Approximate values: calculated results with some random noise added.

Applied to crystalline IrW on an a-HfSiO₄ substrate, interfacial oxygen 2 nm⁻² (remark: a learned potential made the glass), approximate r2SCAN meta-GGA gives the unrelaxed work of separation as about 1.11 J/m².
With exchange and correlation described by approximate r2SCAN+rVV10, the unrelaxed work of separation for monolayer BiOI on Al(110) is 0.75 J/m².
The unrelaxed work of separation that approximate r2SCAN meta-GGA assigns to crystalline Ni3Pd on amorphous HfO2 with 2 O/nm² between them (remark: a learned potential made the glass) is 1.9 J/m².
Entry for Sn3Ru on amorphous ZrO2 (remark: a learned potential made the glass): approximate r2SCAN meta-GGA unrelaxed work of separation = 0.34 J/m².
For the unrelaxed work of separation of largely disordered Zr3Tc on amorphous Al2O3 with 7 O/nm² between them (remark: a learned potential made the glass), approximate r2SCAN meta-GGA yields 2.4 J/m².
The value we adopt for the approximate r2SCAN meta-GGA unrelaxed work of separation of Zr₃Ga on an a-SiO₂ substrate (remark: a learned potential made the glass) is about 2.6 J/m².
Turning to crystalline RuTi on an a-Al₂O₃ substrate, interfacial oxygen 7 nm⁻² (remark: a learned potential made the glass), the approximate r2SCAN meta-GGA unrelaxed work of separation amounts to about 2.98 J/m².
With exchange and correlation described by approximate r2SCAN meta-GGA, the unrelaxed work of separation for crystalline W₃Ir on an a-HfO₂ substrate (remark: a learned potential made the glass) is 3.23 J/m².
Going by approximate r2SCAN meta-GGA, the unrelaxed work of separation for crystalline Ti₃Pt on an a-Al₂O₃ substrate, interfacial oxygen 2 nm⁻² (remark: a learned potential made the glass) should be about 3.70 J/m².
